Surrogate-model predictions

zinc blende BAs [F-43m], Hf_i diffusion, 3+ charge state / estimated r²SCAN / migration barrier 2.43 eV
cubic BN, (Be_B + Mn_B) complex / ML-HSE06 (remark: shallow levels aren't counted) / (-1/0) thermodynamic transition level above the valence band edge 2.57 eV